Properties predicted by machine learning for real and hypothetical materials (not first-principles results)

Formula & Method & Remark & Formation energy per atom [eV per atom] \\
\hline
amorphous Te$_{40}$As$_{35}$Ge$_{25}$ & ML-r2SCAN+D3 & a learned potential made the glass & 0.09 \\
amorphous Se$_{80}$Ga$_{15}$Ge$_{5}$ & ML-r2SCAN+D3 & a learned potential made the glass & -0.18 \\
amorphous Ta$_{2}$O$_{5}$-Al$_{2}$O$_{3}$-SiO$_{2}$ (molar ratio 39.3:39.3:21.4) & ML-r2SCAN & a learned potential made the glass & -3.01 \\
amorphous Se$_{80}$Ge$_{11}$Sb$_{9}$ & ML-r2SCAN+D3 & a learned potential made the glass & -0.05 \\